Estimated by a model fitted to DFT

P4/mmm FeNi(101) on F-43m ScPtSb(110) was studied in ML-estimated r2SCAN+rVV10 (remark: this method failed a lab check: work of separation), where its work of separation equals 2.74 J m⁻².

Within ML-estimated r2SCAN+rVV10, the berlinite-type GaPO$_{4}$(01−12)–TiN(001) interface (remark: this method failed a lab check: a work of adhesion's change between two substrates) is found to have a work of separation of 0.81 J m⁻².

Within ML-estimated r2SCAN+rVV10, Pm-3m Cu3Au(110) on Immm V3B4(001) is found to have a work of separation of 3.82 J m⁻².

R-3m Bi(0001) on Im-3m Fe(110) was studied in ML-estimated r2SCAN+rVV10, where its work of separation equals 1.72 J m⁻².

P4/mmm FePt(001) on Fd-3m LaRu2(111) was studied in ML-estimated r2SCAN+rVV10, where its work of separation equals 3.21 J m⁻².

Within ML-estimated r2SCAN+rVV10, ZrOS(100) (P2$_{1}$3) with a Fe(111) (Im-3m) overlayer (remark: this method failed a lab check: work of separation) is found to have a work of separation of 2.09 J m⁻².

Within ML-estimated r2SCAN+rVV10, Sn(100) (I4$_{1}$/amd) with a Be(0001) (P6$_{3}$/mmc) overlayer is found to have a work of separation of 1.34 J m⁻².

RbTmO$_{2}$(10-14) (R-3m) with an As(0001) (R-3m) overlayer was studied in ML-estimated r2SCAN+rVV10 (remark: this method failed a lab check: work of separation), where its work of separation equals 0.42 J m⁻².

Within ML-estimated r2SCAN+rVV10, HfTe$_{3}$(001) (P2$_{1}$/m) with a TaN(10-10) (P-62m) overlayer is found to have a work of separation of 1.86 J m⁻².

SrMg$_{2}$Bi$_{2}$(10-11) (P-3m1) with a Li$_{3}$PO$_{4}$(100) (Pnma) overlayer was studied in ML-estimated r2SCAN+rVV10, where its work of separation equals 0.59 J m⁻².

Within ML-estimated r2SCAN+rVV10, AgInSe$_{2}$(110) (I-42d) with a SiO$_{2}$(100) (P4$_{1}$2$_{1}$2) overlayer is found to have a work of separation of 1.42 J m⁻².

Within ML-estimated r2SCAN+rVV10, Si(100) (Fd-3m) with an YCuS$_{2}$(100) (Pnma) overlayer is found to have a work of separation of 1.22 J m⁻².

Within ML-estimated r2SCAN+rVV10, InSb(100) (F-43m) with a NiSb$_{2}$(101) (Pnnm) overlayer (remark: this method failed a lab check: work of separation) is found to have a work of separation of 0.98 J m⁻².

Within ML-estimated r2SCAN+rVV10, HfB$_{12}$(100) (Fm-3m) with a Ru(10-10) (P6$_{3}$/mmc) overlayer is found to have a work of separation of 5.05 J m⁻².

FeGa$_{3}$(101) (P4$_{2}$/mnm) with a W(110) (Pm-3n) overlayer was studied in ML-estimated r2SCAN+rVV10 (remark: this method failed a lab check: work of separation), where its work of separation equals 4.36 J m⁻².

the monoclinic tungsten trioxide-type WO$_{3}$(010)–Ga(010) interface was studied in ML-estimated r2SCAN+rVV10 (remark: this method failed a lab check: a work of adhesion's change between two substrates), where its work of separation equals 0.73 J m⁻².

Mo$_{3}$Si(110) (Pm-3n) with an Ac(111) (Fm-3m) overlayer was studied in ML-estimated r2SCAN+rVV10, where its work of separation equals 3.02 J m⁻².

Within ML-estimated r2SCAN+rVV10, Sc$_{2}$C(01-11) (P-3m1) with a Ta(110) (Im-3m) overlayer is found to have a work of separation of 3.25 J m⁻².

Within ML-estimated r2SCAN+rVV10, CuI(10-10) (P6$_{3}$mc) with an Ag(100) (Fm-3m) overlayer (remark: this method failed a lab check: work of separation) is found to have a work of separation of 0.87 J m⁻².

Bi$_{2}$Te$_{3}$(0001) (R-3m) with a Li$_{2}$S(111) (Fm-3m) overlayer was studied in ML-estimated r2SCAN+rVV10, where its work of separation equals 0.31 J m⁻².

Ag(100) (Fm-3m) with a PtGe(001) (Pnma) overlayer was studied in ML-estimated r2SCAN+rVV10, where its work of separation equals 1.92 J m⁻².

Cu$_{2}$CdSnTe$_{4}$(001) (I-42m) with a PrSF(001) (P4/nmm) overlayer was studied in ML-estimated r2SCAN+rVV10, where its work of separation equals 0.43 J m⁻².

Within ML-estimated r2SCAN+rVV10, ScGe(001) (Cmcm) with a Tc(0001) (P6$_{3}$/mmc) overlayer is found to have a work of separation of 3.24 J m⁻².

Within ML-estimated r2SCAN+rVV10, LuS(100) (Fm-3m) with a Mo$_{2}$B(001) (I4/mcm) overlayer is found to have a work of separation of 2.53 J m⁻².

BiOCl(001) (P4/nmm) with a CaHI(001) (P4/nmm) overlayer was studied in ML-estimated r2SCAN+rVV10, where its work of separation equals 0.32 J m⁻².

Within ML-estimated r2SCAN+rVV10, CuS$_{2}$(110) (Pa-3) with a Fe(110) (Im-3m) overlayer is found to have a work of separation of 2.91 J m⁻².

Mo$_{2}$N(001) (I4$_{1}$/amd) with a Sb(01-15) (R-3m) overlayer was studied in ML-estimated r2SCAN+rVV10, where its work of separation equals 1.89 J m⁻².

Within ML-estimated r2SCAN+rVV10, MgTi$_{2}$O$_{5}$(001) (Cmcm) with a Cr(110) (Im-3m) overlayer (remark: this method failed a lab check: work of separation) is found to have a work of separation of 2.64 J m⁻².

Ru$_{2}$Si(010) (Pnma) with a FeB(001) (Pnma) overlayer was studied in ML-estimated r2SCAN+rVV10, where its work of separation equals 3.88 J m⁻².

Within ML-estimated r2SCAN+rVV10, SrMg$_{2}$Sb$_{2}$(10-11) (P-3m1) with a FePt(101) (P4/mmm) overlayer (remark: this method failed a lab check: work of separation) is found to have a work of separation of 1.5 J m⁻².

Pb$_{2}$OClF(001) (Cmme) with a Cu(110) (Fm-3m) overlayer was studied in ML-estimated r2SCAN+rVV10 (remark: this method failed a lab check: work of separation), where its work of separation equals 0.78 J m⁻².

Within ML-estimated r2SCAN+rVV10, F-43m TiNiSn(100) on Pbam PbZrO3(001) is found to have a work of separation of 1.63 J m⁻².